Estimates, from a fitted model

# ML-estimated band gap [electron volts]; ML-estimated linear thermal expansion coefficient [10⁻⁶/K]
GaO0.1N0.9 | 3.2 4.5
K2Li0.3Ag0.7AlP2 | 1.9 24
Rb2Hg2Co0.01Pd0.99Cl8 | 2.5 33
Na2Pb3C3O9F2 | 4.3 23
Co0.1Pd0.9S | 0.62 9
Cs0.15K0.85F | 10.2 33
K2Hg3C8N8Se8 | 3.1 24
Cu2SiS2Se0.98O0.02 | 2.2 9
Ba2MnN2 | 0.72 16
PrIS | 3.0 18
LiYZn2Br2O3 | 4.8 17
BaCd2N2 | 1.0 12
CsAg2TeSe6 | 1.6 22
Ba3Mn2O7 | 1.7 11
SrHf2S5 | 1.9 11
CeInN2 | 1.4 9